These calculated values have been blurred a little, so none is exact.

Density functional theory with approximate DFT-HSE06 puts the binding energy of the complex (> 0 is attractive) for neutral defects for C on Ge's site next to Ga on Ge's site in diamond-cubic Ge (Fd-3m) at 0.36 eV.
Note that the approximate DFT-HSE06 binding energy of the complex (> 0 is attractive) for neutral defects for a complex of a fluorine interstitial and a fluorine interstitial (F_i–F_i) in Si-I is 1.58 eV.
The table lists the approximate DFT-HSE06 binding energy of the complex (> 0 is attractive) for neutral defects for Al on Ga's site next to Zn on Ga's site in beta-Ga2O3 (C2/m) as about 0.03 eV.
Result for a PbBi2Te4/WSi2N4 van der Waals heterostructure, approximate r²SCAN+rVV10 with HSE06 band edges level, conduction-band edge of PbBi2Te4 above that of WSi2N4: about -1.59 eV.
Using approximate r²SCAN+rVV10, we find that the work of interfacial separation for tetragonal TaNi2 (110)/hexagonal Zr2InN (0001) is about 4.39 J m⁻².
[approximate dielectric-dependent hybrid+SOC] The valence-band edge of YInO3 above that of PbTiO3 for an YInO3/PbTiO3 heterostructure, pseudomorphic on PbTiO3(001) is -0.84 eV.
